Approximate values: calculated results with some random noise added.

This section concerns the F_O-Mg_Sc associate in cubic Sc2O3 (Ia-3, cubic), whose lowest energy found at a separation of 4.0 Å relative to the nearest-neighbor pair (charge state 0) in approximate r2SCAN meta-GGA is about 0.22 eV.
For reference, the approximate r2SCAN meta-GGA unrelaxed work of separation for the crystalline HfTaN2/amorphous ZrO2 interface, interfacial oxygen 7 nm⁻² (remark: a learned potential made the glass) is about 4.54 J m-2.
We consider the C_O-Si_Al associate in α-Al2O3, for which the approximate HSE06 hybrid DFT metastable ε(4+/3+) − Ev is about 1.36 eV.
If approximate PBE0 is used for the B_Al-Hf_Al associate in AlN, the resulting association energy (isolated defects minus complex) for B_Al^{0} + Hf_Al^{+} ⇌ (B_Al-Hf_Al)^{+} is 0.31 eV.
The approximate r2SCAN+rVV10 with HSE06 band edges value of the CBO (Mo0.75W0.25S2 − WTeS) for a bilayer with MoxW1−xS2 (x = 0.75) on top of WTeS is about 0.27 eV.
For the association energy (isolated defects minus complex) for Cd_Ga^{-} + Sn_Ga^{+} ⇌ (Cd_Ga-Sn_Ga)^{0} for the Cd_Ga-Sn_Ga associate in GaN, the approximate HSE06 hybrid DFT value is about 0.58 eV.
For the association energy (isolated defects minus complex) for O_N^{-} + Vac_N^{-} ⇌ (O_N-Vac_N)^{2-} for the O_N-Vac_N associate in AlN, the approximate HSE06 hybrid DFT value is about 1.57 eV.
Modelling diffusion of the F_O-Vac_O complex in rhombohedral LaAlO3 (3+ charge state) (remark: The guest and the vacancy have formal charges of one sign, so they may repel, and be kept together only by the definition) with approximate HSE06 hybrid DFT, one finds that the 3D migration barrier is about 0.52 eV.
In the approximate r2SCAN (Ansatz, relaxing) description of a Σ3(111) grain boundary in Cu with C in hole 2 and C in hole 3 and its roomy atom taken out and its tight atom taken out, in a 2-fold cell, the mean segregation energy ΔE_seg per point defect is -0.9 eV.
When InP (110) [F-43m] covered by OsSb2 (010) [Pnnm] is treated with approximate r2SCAN+rVV10 with HSE06 band edges, the VBO (OsSb2 − InP) is 0.08 eV.
Approximate r2SCAN meta-GGA | the P_Si-Si_Hf associate in zircon-type HfSiO4 (remark: P_Si–Si_Hf(-4) may not be converged; the host may rearrange around P_Si–Si_Hf(-4)) | association energy (isolated defects minus complex) for P_Si^{2-} + Si_Hf^{2-} ⇌ (P_Si-Si_Hf)^{4-} | about 1.49 eV
